Output of a DFT surrogate:

Compound	Symmetry	Method	m_h* [m₀]
triclinic MgGa2O2Se2	P1	ML-r2SCAN+rVV10	1.09